A fitted model's guesses for known or invented materials:

Crystal & Symmetry & Theory & Result \\
\hline
boron monohydride & P-3m1, #164 & ML-r2SCAN and r2SCAN+rVV10 & electronic dielectric constant 3.27 \\
ordered Al0.5Ga0.5RhS3 & Pnma, #62 & ML-HSE06 & electronic dielectric constant 7.65 \\
La6Ce3N10 & Cm, #8 & ML-HSE06 & electronic dielectric constant 8.1 \\
Ba8Sb10O27 & R3 & ML-r2SCAN & ion-clamped dielectric constant (r²SCAN) 4.75 \\
Mg2ZnAs2 & I41/acd & ML-r2SCAN and r2SCAN+rVV10 & electronic dielectric constant 10.1 \\
Ba6Ta4BeO18 & P2_1/c, #14 & ML-r2SCAN & electronic dielectric constant 4.28 \\
CsYMgS3 & Cmcm & ML-HSE06 & electronic dielectric constant 4.00 \\
Ba9Sr3Si2S16 & Fm-3m & ML-HSE06 & electronic dielectric constant 4.29 \\